CaRu$_4$Ni$_2$ [I4/mmm]; ML-r2SCAN meta-GGA; −ε′/ε″ (633 nm) 0.25
Mn4Co4Ni [P-3m1]; ML-r2SCAN meta-GGA; −ε′/ε″ (633 nm) 0.09